Estimated by a model fitted to DFT

Crystal, Symmetry, Case, Functional, Remark, Result
monoclinic HfO2, P21/c, Ag on Hf's site next to La on Hf's site, ML-estimated hybrid DFT (HSE06), shallow levels aren't counted, (0/-) acceptor level above the valence band 0.86 eV
monoclinic ZrO2, P21/c, gallium atom occupying an oxygen lattice site paired with an iron atom occupying a zirconium lattice site (GaO–FeZr), ML-hybrid DFT (HSE06), shallow levels aren't counted, (3-/4-) transition level above the valence band 4.72 eV
GaN, -, nitrogen monovacancy paired with a molybdenum atom occupying a gallium lattice site (VN–MoGa), estimated hybrid DFT (HSE06), shallow levels aren't counted, (3+/2+) triple donor level above the valence band 0.85 eV
AlN, -, tin atom occupying an aluminum lattice site paired with an oxygen atom occupying a nitrogen lattice site (SnAl–ON), estimated hybrid DFT (HSE06), shallow levels aren't counted, (2+/0) transition level above the valence band 3.08 eV